Task: estimate the ML-r²SCAN+rVV10 result for C6H18B3Cl6O3In3 (R3c).
Answer: m_h* 7.2 m_0

Task: estimate the ML-DFT (r2SCAN) result for Mg4SnSi (P4/mmm).
Answer: m_h* 0.316 m_0